Machine-learning estimates, not calculations

Formula & Theory & Remark & W_sep [J/m^2] \\
\hline
P6₃/mmc Cd(10-11) on a Fm-3m Pt(110) substrate & estimated r2SCAN+rVV10 & - & 3.71 \\
R-3c Ni₃C(10-14) on an I-43d Th₃Sb₄(110) substrate & estimated r2SCAN+rVV10 & this method failed a lab check: work of separation & 3.29 \\
Fm-3m CdF₂(111) on an I4₁/amd BaCu₂O₂(100) substrate & estimated r2SCAN+rVV10 & - & 0.82 \\
Pm-3m TbHg(100) on a Fm-3m LiH(100) substrate & estimated r2SCAN+rVV10 & this method failed a lab check: work of separation & 0.86 \\
F-43m CdS(100) on a P4₂/nmc ZrO₂(001) substrate & estimated r2SCAN+rVV10 & - & 0.55 \\
Cmcm ScGe(010) on a P6₃/mcm Ti₅Si₃(10-11) substrate & estimated r2SCAN+rVV10 & - & 2.69 \\
I4/mmm Ba₂ZnN₂(110) on a P-4m2 AlInAs₂(100) [zincblende (110)] substrate & estimated r2SCAN+rVV10 & - & 1.29 \\
Pnma Cr3C(010) on Fm-3m Co2FeAl(110) & estimated r2SCAN+rVV10 & - & 5.18 \\
Pm-3m SrHg(100) on Pnma Ir2Si(010) & estimated r2SCAN+rVV10 & - & 2.64 \\
Fm-3m ZrN(100) on a P6/mmm NbB₂(0001) substrate & estimated r2SCAN+rVV10 & - & 3.31 \\
La(111) on PtSi(210) (MnP structure) & estimated r2SCAN+rVV10 & this method has passed no lab check, and failed one on pairs that react & 3.07 \\
Im-3m Na(110) on R-3m PtCoO2(11-20) & estimated r2SCAN+rVV10 & - & 1.61 \\
P4/mmm MnPd(001) on a R-3m Ca₂AsI(10-14) substrate & estimated r2SCAN+rVV10 & this method failed a lab check: work of separation & 1.32 \\
P4/mbm Mo₃B₂(100) on an Ibam Ba₂ZnSb₂(011) substrate & estimated r2SCAN+rVV10 & this method failed a lab check: work of separation & 1.96 \\
C(110) (diamond structure) with a Pd(001) overlayer & estimated r2SCAN+rVV10 & this method failed its lab check & 4 \\
P6/mmm LaGa2(0001) on P42/mnm MoO2(101) & estimated r2SCAN+rVV10 & - & 2.99 \\